InGaP (In fraction 0.6875)/Hg₀.₁₂₅Cd₀.₃₇₅Mg₀.₅S heterojunction, strained to GaAs (001) / ML-HSE06 with spin–orbit coupling (remark: this method failed a lab check) / valence-band edge of In₀.₆₈₇₅Ga₀.₃₁₂₅P above that of Hg₀.₁₂₅Cd₀.₃₇₅Mg₀.₅S 1.26 eV